# A fitted model's guesses

ML-r2SCAN+rVV10 run on Tb₄Ir₇Au₆ (Im-3m, no. 229) finished: compression modulus = 185 GPa
ML-HSE06 with spin–orbit coupling run on interface of In₀.₂₅Al₀.₆₈₇₅Ga₀.₀₆₂₅P with ZnTe₀.₃₁₂₅Se₀.₆₈₇₅, coherently strained to (001)-oriented GaAs (remark: this method failed a lab check) finished: valence band step from ZnSe₀.₆₈₇₅Te₀.₃₁₂₅ to In₀.₂₅Al₀.₆₈₇₅Ga₀.₀₆₂₅P = -0.41 eV
ML-r2SCAN+U run on FeAlTiO₅ (Cm, no. 8) finished: compression modulus = 197 GPa
ML-r2SCAN with HSE06's shift run on 78.3ZrO₂-15.9WO₃-5.8Ta₂O₅ glass (mol%) (remark: a learned potential made the glass; this method failed a lab check) finished: estimated optical gap E_opt from Tauc extrapolation = 4.30 eV
ML-r²SCAN run on Cu₃Ni₇(116) (I4/mmm, no. 139) finished: work function Φ = 4.80 eV
ML-HSE06 run on Sb₃O₄Cl₇ (P2₁/m, no. 11) finished: estimated band-gap energy = 2.81 eV
an ML model of a dielectric-dependent hybrid with spin–orbit coupling run on interface of Ca₀.₅Sr₀.₅TiO₃ with Sr₀.₅Ba₀.₅TiO₃, coherently strained to (001)-oriented BiScO₃ (remark: this method failed a lab check) finished: conduction band step from Sr₀.₅Ca₀.₅TiO₃ to Ba₀.₅Sr₀.₅TiO₃ = -0.21 eV
ML-r²SCAN run on BaGd₂O₄ (Cm, no. 8) finished: total (electronic + ionic) dielectric constant = 21.4
ML-r²SCAN run on Cu₆Nb₃Al (P2₁/m, no. 11) finished: Drude plasma frequency = 3.03 eV
ML-r²SCAN run on CaW₂SeS₃ (P2/m, no. 10) finished: compression modulus = 84 GPa
ML-r2SCAN+U run on CoSc₂O₄ (P2₁/m, no. 11) finished: hole effective mass mh* = 5.9 mₑ
ML-r2SCAN with HSE06's shift run on amorphous Al46Zr30La24 oxide (remark: a learned potential made the glass; this method failed a lab check) finished: estimated optical gap E_opt from Tauc extrapolation = 5.52 eV
ML-r²SCAN run on BaIrSn₃ (I4mm, no. 107) finished: Drude plasma frequency = 3.70 eV
ML-r²SCAN run on La₃MgSc₂Zn₃₃ (R3m, no. 160) finished: compression modulus = 86 GPa
ML-r2SCAN+U and HSE06 run on beta-MnB₄O₇ finished: total (electronic + ionic) dielectric constant = 8.3
ML-r²SCAN run on BaGaSnH (P3m1) finished: hole effective mass mh* = 0.244 mₑ
ML-r2SCAN+rVV10 run on cubic RbBr (100)/rhombohedral KNdTe₂ (10-14) stack (remark: this method failed a lab check) finished: work of interfacial separation = 0.35 J/m²
ML-r²SCAN run on La₂Zn₂Ga (Cmmm, no. 65) finished: estimated band-gap energy = 0.00 eV
ML-r2SCAN on a learned potential's paths run on Au₄MoO₄ (P2₁/m, no. 11), migration of the oxygen interstitial, path: the easiest finished: migration barrier Em = 0.87 eV
ML-r2SCAN+U run on MgCdO2 (C2/m) finished: electron band mass = 0.28 mₑ
ML-r²SCAN run on Fe₃PdSi₄(012) (P2₁/m, no. 11) finished: ΔE_H* (r2SCAN) = -0.60 eV
ML-r²SCAN run on C₄H₇ON (P-1, no. 2) (remark: without LO-TO splitting) finished: highest phonon wavenumber at q = 0 (without LO–TO splitting) = 3189 cm⁻¹
ML-r2SCAN+rVV10 run on Sn2MoSe4Br2O9 (P21) finished: electron band mass = 3.5 mₑ
ML-r2SCAN+rVV10 run on cubic Sr₃SnO (110)/trigonal Te (10-10) stack (remark: this method failed a lab check) finished: work of interfacial separation = 1.42 J/m²
ML-r²SCAN run on Tl-doped Ru at 700 K finished: free energy of grain boundary segregation = -0.95 eV
ML-r2SCAN+rVV10 run on MgTl₄GeBr₈ (P1, no. 1) finished: electron band mass = 0.68 mₑ
ML-r2SCAN with HSE06's shift run on amorphous Ge71Sn18Te11 (remark: a learned potential made the glass; this method failed a lab check) finished: estimated optical gap E_opt from Tauc extrapolation = 0.27 eV
ML-r²SCAN run on W₃Cr on top of amorphous Al₂O₃ (remark: a learned potential made the glass) finished: work of separation W_sep without relaxation = 2.49 J/m²
ML-r2SCAN+rVV10 run on cubic Laves phase LuIr₂ (111)/L12 NbRh₃ (100) stack (remark: this method failed a lab check) finished: work of interfacial separation = 5.26 J/m²
ML-HSE06 with spin–orbit coupling run on GaAs0.5Sb0.5/GaAs on InP(001) (remark: this method failed a lab check) finished: valence band step from GaAs to GaAs₀.₅Sb₀.₅ = 0.20 eV
ML-r²SCAN run on ordered CaHf₀.₅Ti₀.₅O₃ (P2₁/m, no. 11), neutral missing oxygen atom (v_O), O-rich conditions finished: formation energy E_f = 6.15 eV
ML-r²SCAN run on Cr₂Co₃N (P-6m2, no. 187), neutral missing nitrogen atom (v_N), N-rich conditions finished: formation energy E_f = 1.75 eV